Estimates, from a fitted model

Columns: ML-estimated band gap E_g [eV]; ML-estimated Debye temperature Θ_D [K]; ML-estimated Young's modulus E [GPa]
RbSr0.9Cu0.1F3, 5.2 291 54
Br₂CHg₂N₂, 3.2 116 21
CeCuSeTe, 1.1 212 70
V₁.₁Se₀.₃S₁.₇ (No. 164), 0.42 315 73
Bi2Se2.55S0.45, 0.38 182 52
CsAlI3, 3.4 96.0 12
Mg₀.₀₉Mn₀.₉₁GeN₂, 2.7 542 190
CeMg3P3, 0.9 388 100
Cd₀.₇₄₂₅Hg₀.₀₀₇₅In₂.₁Ag₀.₂Te₄, 0.9 160 36
Fe₂GeSc₄Se₉, 0.9 265 72
Ca₃Cl₂Fe₂Te₅, 0.9 191 39
Na₀.₉₅Cs₀.₀₅PrTe₂ (sodium cesium praseodymium telluride), 2.0 183 43
AgBr₁₂Cs₄Pb₂Sb, 2.2 127 21
NaBi0.2Os0.8O3, 0.13 385 120
MgNa₂Pt₂S₁₂Sn₃, 1.6 245 54
Zn0.4Ba0.6Ga2Se4, 2.7 226 56
Rb₄.₈₂Al₀.₁₈WO₆ (rubidium aluminum tungsten oxide), 3.7 208 39
Cu₂Li₂O₁₁Si₄, 3.5 489 90
Ga₀.₁₅In₁.₈₅Se₃ (gallium indium selenide), 1.8 185 40
Cu₀.₆₈Ag₀.₃Cr₀.₉V₀.₁Te₂, 0.24 173 57
Ga₄MnS₇ (gallium manganese sulfide), 3.2 291 60
Rb5CrI8, 2.1 110 14
ZrS₁.₉₇O₀.₀₃, 1.8 274 63
Ga1.97Cu0.03O3, 4.7 561 220
ScCu₃Te₂.₅S₀.₅, 0.33 234 71
CuSbS₁.₉₉Se₀.₀₁, 1.4 270 67
KSr0.05YMg0.95Se3 (Cmcm), 2.9 227 48
Cd0.02Ga0.99Sb0.98Te0.01, 0.71 262 77
Sr2CoSe3, 1.3 225 55
Tl3As0.99P0.01Se3, 1.3 103 15
Al₉CrPRb₃S₁₉, 2.4 278 41
BaBi₂Se₄ (barium bismuth selenide), 0.66 169 48